Surrogate-model predictions

[ML-predicted r2SCAN] 3C-SiC, Mn_C + V_C complex in charge state +2: activation energy for migration = 5.05 eV
[ML-predicted r2SCAN] ZrO2, interstitial Au atom, q = +1, monoclinic: migration energy = 2.09 eV